1. ML antimonene/gold (111): ML-r²SCAN+rVV10 unrelaxed interfacial cleavage energy 0.95 J m-2
2. Ca4Al6O13 (I-43m): ML-r²SCAN, quasi-harmonic to first order direction-averaged linear expansion coefficient αL(300 K) computed with the r2SCAN functional 1.5 ×10⁻⁶ K⁻¹
3. Al0.5Ga0.5As0.625P0.375/AlP0.3125As0.6875 heterojunction on GaAs(001): ML-HSE06 + SOC (remark: this method failed a lab check) valence band step from AlAs0.6875P0.3125 to Al0.5Ga0.5As0.625P0.375 0.28 eV
4. monoclinic Sb8Te5Rh35 (#4): ML-r²SCAN Drude plasma frequency 2.11 eV
5. Al0.375Ga0.625As/Al0.1875Ga0.8125As on In0.6875Al0.3125P(001): ML-HSE06 + SOC (remark: this method failed a lab check) valence band step from Al0.1875Ga0.8125As to Al0.375Ga0.625As -0.11 eV
6. KZn4As3O12 (R3): ML-HSE06 ε∞ 2.90
7. a-Al2O3 with a crystalline Hf3TaN4 metal gate: ML-r²SCAN (remark: a learned potential made the glass; this method failed a lab check) effective metal work function 4.93 eV
8. Ba6Mg3O10 (R-3m), Ir on Ba's site, in the growth that favours it most: ML-r²SCAN with HSE06 band edges (remark: further charges may be stable) formation energy for EF in the middle of the band gap 2.42 eV
9. Co alloyed with Te (T = 500 K): ML-r²SCAN GB segregation free energy -0.86 eV
10. melt-quenched amorphous Ga0.69Si0.2Zr0.11O1.655: ML-r²SCAN+rVV10 (remark: a learned potential made the glass) E 101 GPa
11. Al0.25In0.75As/In0.6875Ga0.3125As0.5P0.5 heterojunction on InP(001): ML-HSE06 + SOC (remark: this method failed a lab check) valence band step from In0.6875Ga0.3125As0.5P0.5 to In0.75Al0.25As 0.12 eV
12. hexagonal intermetallic HfRu3NiIr3 (#187), (11-20)-oriented surface: ML-r²SCAN surface energy γ 2.62 J m-2